Estimates for ideal, clean interfaces

We ran ML-r2SCAN+rVV10 on Pt₆Si₅(001) on a body-centered cubic W(111) substrate and found that its work of separation is 4.6 J/m². We ran ML-r2SCAN+rVV10 on cubic SrZrO₃(110) on a K₂Te(110) substrate and found that its work of separation is 0.8 J/m². We ran ML-r2SCAN+rVV10 on LaSb(100) on an AgAlTe₂(110) substrate (remark: this method failed a lab check: work of separation) and found that its work of separation is 0.7 J/m². When TbPO₄(110) on a BaF₂(111) substrate is calculated with ML-r2SCAN+rVV10, the work of separation is 0.7 J/m². We ran ML-r2SCAN+rVV10 on Ta₃Al₂C(110) on an YZn(110) substrate and found that its work of separation is 3.3 J/m². We ran ML-r2SCAN+rVV10 on P3112 V6C5(0001) on P42/mnm MnF2(101) (remark: this method failed a lab check: work of separation) and found that its work of separation is 1.7 J/m². We ran ML-r2SCAN+rVV10 on ZrC(100) on a KYS₂(0001) substrate (remark: this method failed a lab check: work of separation) and found that its work of separation is 0.3 J/m². When Nb₃Au(110) on a RuAl(110) substrate is calculated with ML-r2SCAN+rVV10, the work of separation is 4.9 J/m².